Surrogate-model predictions for materials that may not exist (not calculations).

We ran ML-r²SCAN on Ba7Zr4Fe28As33 (P42/mnm) and found that its daylight transmission at 10 nm thickness is 30.6 %.

We ran ML-r²SCAN on Al11Ti4Zn (No. 5) and found that its daylight transmission at 10 nm thickness is 19.5 %.

When Co2In (No. 10) is calculated with ML-r²SCAN, the daylight transmission at 10 nm thickness is 26.6 %.

When Ga2LaPt2Sr (No. 164) is calculated with ML-r²SCAN, the daylight transmission at 10 nm thickness is 45.1 %.

When ScTi5Al6Ge2Sb (P-62m) is calculated with ML-r²SCAN, the daylight transmission at 10 nm thickness is 23.7 %.

We ran ML-r²SCAN on Sr2MgPt2 (P4/mbm) and found that its daylight transmission at 10 nm thickness is 37.2 %.

When InMg3Y (No. 11) is calculated with ML-r²SCAN, the daylight transmission at 10 nm thickness is 20.6 %.

When ordered Ga0.5In0.5O (No. 166) is calculated with ML-r²SCAN, the daylight transmission at 10 nm thickness is 41.9 %.

We ran ML-r²SCAN on AlGaPd2Si4Y2 (No. 119) and found that its daylight transmission at 10 nm thickness is 21.4 %.

We ran ML-r²SCAN on AgSnTi6 (No. 187) and found that its daylight transmission at 10 nm thickness is 22.7 %.

When SrMgCuSn2 (I-4m2) is calculated with ML-r²SCAN, the daylight transmission at 10 nm thickness is 27.1 %.

We ran ML-r²SCAN on C8GePb8V3Y20 (No. 1) and found that its daylight transmission at 10 nm thickness is 29.0 %.

We ran ML-r²SCAN on Sr6TiAg3RuPtRh4 (Pmmm) and found that its daylight transmission at 10 nm thickness is 29.6 %.

When AlSb2V6 (No. 189) is calculated with ML-r²SCAN, the daylight transmission at 10 nm thickness is 21.1 %.

We ran ML-r²SCAN on Ag2Hf3Rh (No. 6) and found that its daylight transmission at 10 nm thickness is 29.6 %.

When ScZrFe4As2 (P-6m2) is calculated with ML-r²SCAN, the daylight transmission at 10 nm thickness is 24.3 %.

We ran ML-r²SCAN on Cr2C (Fmmm) and found that its daylight transmission at 10 nm thickness is 18.8 %.

We ran ML-r²SCAN on InSi54As18 (P-3m1) and found that its daylight transmission at 10 nm thickness is 47.5 %.

We ran ML-r²SCAN on EuIn4Rh (No. 63) and found that its daylight transmission at 10 nm thickness is 24.4 %.

When Al12Au15FeTi2 (No. 71) is calculated with ML-r²SCAN, the daylight transmission at 10 nm thickness is 19.4 %.

When Ru5Sc2Zn5 (No. 12) is calculated with ML-r²SCAN, the daylight transmission at 10 nm thickness is 18.7 %.

When BiC2InSc4 (No. 187) is calculated with ML-r²SCAN, the daylight transmission at 10 nm thickness is 35.6 %.

We ran ML-r²SCAN on CuZn8 (No. 71) and found that its daylight transmission at 10 nm thickness is 16.1 %.

We ran ML-r²SCAN on V2Cu2Pd (P4/mbm) and found that its daylight transmission at 10 nm thickness is 15.1 %.